# Neural-network predictions

When neutral v_Cl in Cl7VY (P21/c) (chlorine-rich environment) is calculated with ML-r2SCAN+U, the ΔE_f is 1.33 eV.
When a neutral As vacancy in MoO(AsO4) (P4/n) (As-rich) is calculated with ML-r2SCAN+U+rVV10, the ΔE_f is 6.13 eV.
When neutral V_N in N6NbSc4 (Cmcm) (nitrogen-rich environment) is calculated with ML-r²SCAN, the ΔE_f is -0.25 eV.
When neutral V_Mn in MnPt4Ru (I4/mcm) (manganese-rich environment) is calculated with ML-r²SCAN, the ΔE_f is 2.60 eV.
We ran ML-r²SCAN on a neutral O vacancy in SrCa3O4 (Pbca) (O-rich) and found that its ΔE_f is 7.03 eV.
We ran ML-r²SCAN on neutral V_Ga in GaSi2 (I4/mmm) (gallium-rich environment) and found that its ΔE_f is 1.41 eV.
We ran ML-r²SCAN on neutral V_Au in AgAu2Ba4Hf2Pd3 (R-3m) (gold-rich environment) and found that its ΔE_f is 2.07 eV.
We ran ML-r²SCAN on neutral v_S in S4Ti2V (C2/m) (sulfur-rich environment) and found that its ΔE_f is 3.91 eV.